Surrogate-model predictions

According to estimated HSE06, a nearest-neighbor pair of substitutional Ge on the B sublattice and B substituting for N in bulk hexagonal BN (remark: shallow levels aren't counted) has a 0/-1 level relative to the VBM of 3.13 eV.
According to surrogate HSE06, a complex of titanium replacing a silicon atom and a Mn_i interstitial in sinoite (Si2N2O) (remark: shallow levels aren't counted) has a ε(+1/0) referenced to the valence band edge of 3.36 eV.
At the ML-predicted HSE level, Te on a lattice site paired with vanadium in an interstitial position in diamond cubic Si [#227] (remark: shallow levels aren't counted) shows a (2+/+) defect level above the top of the valence band of 0.3 eV.
At the ML-HSE06 level, Cl on the F sublattice and a single B atom replacing Ca on neighbouring sites in fluorite CaF2 (remark: shallow levels aren't counted) shows an energy of the -1/-2 transition above the valence band top of 9.04 eV.
According to ML-predicted HSE06, Nb occupying one Si site paired with P occupying one Si site at nearest-neighbour distance in beta-Si3N4 (remark: shallow levels aren't counted) has a ε(+1/0) above the valence band maximum of 3.28 eV.
According to ML-estimated HSE06, the N interstitial as a nearest neighbour of interstitial Fe in wurtzite AlN (remark: shallow levels aren't counted) has a transition level for +2/+1 relative to the VBM of 1.25 eV.
At the estimated HSE06 level, the nearest-neighbour configuration of the Ca-on-Hf substitution and an interstitial H atom in polar orthorhombic HfO2 (remark: shallow levels aren't counted) shows a transition level for -1/-3 relative to the VBM of 4.31 eV.
At the ML-estimated HSE06 level, a nearest-neighbor pair of tungsten replacing a hafnium atom and aluminum replacing a zirconium atom in HfZrO4 [Pc] (an ordered alloy) (remark: shallow levels aren't counted) shows a transition level for +2/+1 relative to the VBM of 0.68 eV.
At the estimated HSE06 level, Zn in place of one Be atom paired with a Cu atom at an interstitial site in wurtzite BeO [P63mc] (remark: shallow levels aren't counted) shows a +1/-1 charge-state transition energy above the VBM of 6.91 eV.
At the ML-predicted HSE06 level, Ga on O's site next to Nb on Sc's site in cubic Sc2O3 (remark: shallow levels aren't counted) shows a transition level above valence band (0/-1) of 4.31 eV.
According to ML-predicted HSE06, a complex of O substituting for Ge and an extra, interstitial H atom in zinc-blende SiGe [F-43m] (an ordered alloy) (remark: shallow levels aren't counted) has a ε(0/-1) referenced to the valence band edge of 0.79 eV.
According to ML-predicted HSE06, As on O's site next to Zr on Ga's site in beta-Ga2O3 [C2/m] (remark: shallow levels aren't counted) has a +1/0 ionization level above the VBM of 2.15 eV.
At the estimated HSE06 level, an extra Co atom between lattice sites next to one C atom in place of a host O atom in α-SnO (remark: shallow levels aren't counted) shows a transition level for +2/+1 relative to the VBM of 0.48 eV.
According to ML-predicted HSE06, the Se_O-W_In complex in bixbyite In2O3 (remark: shallow levels aren't counted) has an energy of the +5/+3 transition above the valence band top of 0.5 eV.
According to ML-predicted HSE06, Pd on Ge's site next to Zn on Ge's site in α-Ge (remark: shallow levels aren't counted) has a transition level for -1/-2 relative to the VBM of 0.56 eV.
At the estimated HSE06 level, the Be-on-Zr substitution immediately neighbouring substitutional Cl on the O site in baddeleyite (ZrO2) (remark: shallow levels aren't counted) shows an energy of the +3/+1 transition above the valence band top of 0.7 eV.
At the surrogate HSE06 level, Zn occupying one Ga site and Na at a site normally held by Ga side by side in zinc-blende GaAs [F-43m] (remark: shallow levels aren't counted) shows a ε(-1/-2) referenced to the valence band edge of 0.41 eV.
According to ML-HSE06, an interstitial Na atom as a nearest neighbour of interstitial O in α-Al2O3 (remark: shallow levels aren't counted) has a (+2/+1) level measured from the valence band maximum of 0.75 eV.
According to estimated HSE06, the C interstitial with substitutional Cl on the O site as its nearest neighbour in wurtzite ZnO (remark: shallow levels aren't counted) has a transition level above valence band (+2/+1) of 1.1 eV.
At the estimated HSE06 level, O on C's site next to interstitial Cu in cubic diamond (C) (remark: shallow levels aren't counted) shows a transition level above valence band (0/-1) of 3.2 eV.
At the estimated HSE06 level, Ca at a La site next to Se at an O site in hexagonal La2O3 (remark: shallow levels aren't counted) shows a +7/+5 charge-state transition energy above the VBM of 0.45 eV.
At the estimated HSE06 level, Si on S's site next to a vacancy of S in zinc-blende ZnS [F-43m] (remark: shallow levels aren't counted) shows a +1/0 level, VBM-referenced of 1.33 eV.
At the ML-HSE06 level, interstitial Cu next to interstitial Fe in α-quartz SiO2 (remark: shallow levels aren't counted) shows a transition level above valence band (+2/+1) of 2.98 eV.
According to ML-HSE06, a complex of a Hf atom occupying an O site and Mg at a Hf site in HfSiO4 [I41/amd] (remark: shallow levels aren't counted) has a thermodynamic charge transition level (-2/-3) from the valence band of 6.54 eV.
At the ML-HSE06 level, Au at a Si site beside Al at a C site in 4H-SiC [P63mc] (remark: shallow levels aren't counted) shows a thermodynamic charge transition level (+2/+1) from the valence band of 0.21 eV.
At the ML-estimated HSE06 level, Fe at a site normally held by Zn with N substituting for O as its nearest neighbour in InGaZnO4 [P2/m] (an ordered alloy) (remark: shallow levels aren't counted) shows a E(0/-1) − E_VBM of 2.86 eV.
At the surrogate HSE06 level, an interstitial Cu atom in the first coordination shell of a single B atom replacing Mg in MgO [Fm-3m] (remark: shallow levels aren't counted) shows a -1/-2 ionization level above the VBM of 6.32 eV.
According to ML-predicted HSE06, As on P's site next to Cd on In's site in zinc-blende InP (remark: shallow levels aren't counted) has a transition level for 0/-1 relative to the VBM of 0.18 eV.
According to surrogate HSE06, K on W's site next to interstitial Mn in bulk 2H-WS2 (remark: shallow levels aren't counted) has a +1/0 level relative to the VBM of 0.2 eV.
According to ML-HSE06, the first-neighbour pair formed by Ti occupying one In site and the In monovacancy in In0.5Ga0.5As, with In and Ga in alternate (001) planes (the real alloy is mostly random) (remark: shallow levels aren't counted) has a E(0/-1) − E_VBM of 0.18 eV.
According to ML-predicted HSE06, the O_Ge-Ti_Ge pair in α-quartz GeO2 [P3121] (remark: shallow levels aren't counted) has a transition level above valence band (0/-2) of 4.27 eV.
According to estimated HSE06, the V_Zn-F_i complex in zinc-blende ZnSe [F-43m] (remark: shallow levels aren't counted) has a position of the -2/-3 level above the VBM of 1.63 eV.